Properties predicted by machine learning:

ML-r²SCAN gives a (112)-oriented surface of Ir6 Mg1 Sc5 (Immm, No. 71) an E$_{vac}$ − E$_F$ of 4.06 eV.

ML-r2SCAN+rVV10 predicts that the (010) surface of LiSn4Se5 (C2/m) has an E$_{vac}$ − E$_F$ of 4.66 eV.

ML-r²SCAN gives a (010)-oriented surface of B2 C16 Ca1 (Cm, No. 8) an E$_{vac}$ − E$_F$ of 3.78 eV.

ML-r2SCAN+rVV10 gives a (112)-oriented surface of Ac2 Sb1 Te3 (P4/nmm, No. 129) an E$_{vac}$ − E$_F$ of 3.84 eV.

ML-r2SCAN+rVV10 gives a (100)-oriented surface of Bi1 Pt1 S1 (P2$_1$3, No. 198) an E$_{vac}$ − E$_F$ of 4.58 eV.

ML-r²SCAN gives the (02-21) surface of Ca3Mg8Al4Ge6Rh3 (R-3m) an E$_{vac}$ − E$_F$ of 3.61 eV.

ML-r²SCAN gives a (210)-oriented surface of Fe1 Ni2 (Pnma, No. 62) an E$_{vac}$ − E$_F$ of 4.91 eV.

ML-r²SCAN gives the (110) surface of ScCuSn (Pnma) an E$_{vac}$ − E$_F$ of 4.10 eV.

ML-r²SCAN gives a (100)-oriented surface of Ge1 Mg5 Rh6 (Immm, No. 71) an E$_{vac}$ − E$_F$ of 4.34 eV.

ML-r2SCAN+rVV10 gives a (001)-oriented surface of Ba2 Ca13 (P$\bar{1}$, No. 2) an E$_{vac}$ − E$_F$ of 2.77 eV.

ML-r²SCAN gives a (110)-oriented surface of Ti2 W1 Zn1 (Fm$\bar{3}$m, No. 225) an E$_{vac}$ − E$_F$ of 4.51 eV.

ML-r²SCAN gives a (01$\bar{1}$2)-oriented surface of Dy2 In1 Se1 (R$\bar{3}$m, No. 166) an E$_{vac}$ − E$_F$ of 3.36 eV.

ML-r²SCAN predicts that a (10$\bar{1}$0)-oriented surface of Pd1 Te1 (P6$_3$/mmc, No. 194) has an E$_{vac}$ − E$_F$ of 4.90 eV.

ML-r²SCAN predicts that a (010)-oriented surface of Ag2 Al1 Zn1 (Cmcm, No. 63) has an E$_{vac}$ − E$_F$ of 4.49 eV.

ML-r²SCAN predicts that a (001)-oriented surface of Au3 Cu4 Ga2 Pd1 Te4 (P$\bar{4}$2m, No. 111) has an E$_{vac}$ − E$_F$ of 4.91 eV.

ML-r²SCAN predicts that a (0001)-oriented surface of Ag1 Mg1 Pd2 (P6$_3$/mmc, No. 194) has an E$_{vac}$ − E$_F$ of 4.25 eV.